Properties predicted by machine learning for possibly hypothetical materials (not calculations):

Si27As4 in I-43m, (110) surface | an ML model of the study of adsorption in HSE06+D4 (starting from r2SCAN's structures) | adsorption energy ΔE_S calculated with HSE06+D4 -1.68 eV
Ca0.5Sr0.5TiO3/Pb0.5Ca0.5SnO3 heterojunction, strained to SrZr0.5Sn0.5O3 (001) | an ML model of a dielectric-dependent hybrid + SOC (remark: this method failed a lab check) | conduction band discontinuity ΔEc (positive if higher in the second layer) 0.24 eV
Ag2Zn2SiO5 in P-1, Zn vacancy | ML-HSE06 (remark: further charges may be stable) | (-/0) charge transition level above the VBM 0.65 eV
amorphous Si64In36 oxynitride with 80% N | ML-r2SCAN+rVV10 (remark: a learned potential made the glass) | per-atom formation energy -1.19 eV atom⁻¹
Ag2HgS3SeSi in Cm | ML-r²SCAN | optical dielectric constant 7.27
Ga0.625Al0.375N/AlAs heterojunction, strained to GaN (0001) | ML-HSE06 + SOC (remark: this method failed a lab check) | valence band discontinuity ΔEv (positive if higher in the first layer) -0.77 eV
Cu5Se6(110) surface in C2/m | ML-r2SCAN+D4 | specific surface energy 0.33 J/m²
HfSn on AlP(110) | ML-r2SCAN with HSE06 band edges (remark: this method failed a lab check) | n-type SBH 0.55 eV
MoPt2Si3 on ZnO(0001) | ML-r2SCAN with HSE06 band edges (remark: this method failed a lab check) | n-type SBH -0.69 eV
rutile CoF2(100)/monoclinic BiVO4(010) heterostructure | ML-r2SCAN+rVV10 with HSE06 band edges | valence band discontinuity ΔEv (positive if higher in the film) 0.21 eV
Ga2PtRu in P4/nmm | ML-r²SCAN | K0 208 GPa
a-Ta0.44Bi0.28Zr0.19P0.09Ox | ML-r2SCAN+rVV10 (remark: a learned potential made the glass) | per-atom formation energy -2.72 eV atom⁻¹
Ba2H2LuO4Sc in I4/mmm | ML-r2SCAN, quasi-harmonic to first order | αV/3 at room temperature (r2SCAN) 11.2 ×10⁻⁶ K⁻¹
Cr2O6W(110) surface in P42/mnm, from the bulk band edges | ML-r2SCAN+U | IP 7.19 eV
Ba6BeBi3KTe3 in R3, neutral missing tellurium atom (v_Te), Te-rich | ML-r2SCAN+rVV10 | defect formation energy 4.59 eV
BiIn15Sn4(001) surface in P4/mmm | an ML model of the study of adsorption in HSE06 (starting from r2SCAN's structures) | E_ads(N) from HSE06 1.50 eV
Br6KMn2Rb in C2/c | ML-HSE06 | estimated band gap 4.81 eV
Ge44La9Th3 in Immm | ML-r²SCAN | intrinsic resistivity at 300 K 81 micro-ohm cm
V3Ge on CdZnTe2(001) | ML-r²SCAN | interfacial energy γ 1.13 J/m²
Ga2HgSe4Si3Te9 in P4/nbm, zinc-for-gallium substitution (Zn_Ga) | ML-HSE06 (remark: further charges may be stable) | (-/0) charge transition level above the VBM 0.09 eV
amorphous Hf49Al29Zr22 oxynitride with 54% N | ML-r2SCAN+rVV10 (remark: a learned potential made the glass) | density 7.42 g/cm³
Ge2Sb5Sn2(01-12) surface in P-3m1 | ML-RPBE | RPBE adsorption energy of CO -0.12 eV
AlCu8In7S8Se8 in Pmc21 | ML-r²SCAN | lattice contribution to the thermal conductivity at room temperature (directional average, single isotope per element, r2SCAN + BTE) 3.6 W/(m·K)
Ba3ScRuO6 in R-3c | ML-r²SCAN | K0 113 GPa
Al2As2TeZn(121) surface in Pca21, from the bulk band edges | ML-HSE06 | IP 5.68 eV
TiN(001) on rhombohedral oxyfluoride-type YOF(0001) | ML-r2SCAN+rVV10 with HSE06 band edges | n-type SBH 1.46 eV
Na(110) on K-ended cubic perovskite-type KMgF3(001) | ML-r2SCAN+rVV10 with HSE06 band edges | n-type SBH 2.71 eV
C4H4O6Sn in P212121 | ML-r2SCAN+rVV10 | me* 5.9 m_0
C16H16N2O4S(001) surface in P21 | ML-r2SCAN+rVV10 | specific surface energy 0.11 J/m²
CsCl-type NdCd(111)/tetragonal BaCu2O2(001) interface | ML-r2SCAN+rVV10 (remark: this method failed a lab check) | work per unit area to separate the interface into two free surfaces 2.30 J/m²
LaMg2Ru in Cmcm | ML-r²SCAN | rigidity modulus 25.4 GPa
In0.3125Al0.5Ga0.1875As/GaAs0.625Sb0.375 on GaAs(110) | ML-HSE06 + SOC (remark: this method failed a lab check) | valence band discontinuity ΔEv (positive if higher in the first layer) -0.70 eV